crystal	space group	system	theory	result
orthorhombic Ta3B4	No. 71	(112) surface plane	ML-RPBE	RPBE adsorption energy of OH -0.97 eV
monoclinic Fe4SbAs3	No. 14	(100) surface plane	ML-RPBE	C adsorption energy (RPBE) 3.04 eV
orthorhombic La3Pd4As4	No. 71	(100) surface plane	ML-RPBE	H adsorption energy (RPBE) -0.34 eV
tetragonal TmNi2Ga2	No. 139	(314) surface plane	ML-RPBE	H adsorption energy (RPBE) -0.39 eV
hexagonal Be5O2N2	No. 194	(11-20) surface plane	an ML model of the study of adsorption in HSE06+D4 (starting from r²SCAN's structures)	energy change on nitrogen adsorption using the HSE06 hybrid functional with Grimme's D4 dispersion 1.69 eV
SrCu6Si2	P4/mmm	(201) surface	ML-r2SCAN	r²SCAN ΔE_ads(C) 3.03 eV
orthorhombic Y6CoAs2	No. 44	(010) surface plane	an ML model of the study of adsorption in HSE06 (starting from r²SCAN's structures)	HSE06 ΔE_ads(H) -1.25 eV
La3TiFe5Ge7	Immm	(010) surface	ML-RPBE	RPBE adsorption energy of OH -1.17 eV
Ti4ZnMg7	I212121	(011) surface	ML-r2SCAN	CO adsorption energy (r2SCAN) -2.60 eV
Ni15Cu4Ga	P4/mmm	(115) surface	an ML model of the study of adsorption in HSE06+D4 (starting from r²SCAN's structures)	energy change on hydrogen adsorption using the HSE06 hybrid functional with Grimme's D4 dispersion -0.87 eV
trigonal Cu2Zn2Ga	No. 156	(0001) surface plane	ML-RPBE	N adsorption energy (RPBE) 1.19 eV
tetragonal HfON2	No. 123	(110) surface plane	ML-r2SCAN	r²SCAN ΔE_ads(Cl) -0.71 eV